NH4Sc(CO3)(OH)2 (Pnma) by ML-r2SCAN+rVV10 and r2SCAN → m*_pol (electron) 9.9 m0